# Values estimated by a neural network

ML-r2SCAN shifted to the HSE06 gap gives Ba2Ca3Cu5P5 (Pccn, No. 56) an α_direct at λ = 589 nm of 19.9 per μm.
ML-r2SCAN predicts that Rh2CuGa5 (P-4m2, No. 115) has a Poisson ratio (ν) of 0.353.
ML-r2SCAN predicts that LaAl2 (P63/mmc) has an ε2^inter(1 eV) of 45.0.
ML-r2SCAN gives VFe3Al4 (I4/mmm, No. 139) an incompressibility K of 124 GPa.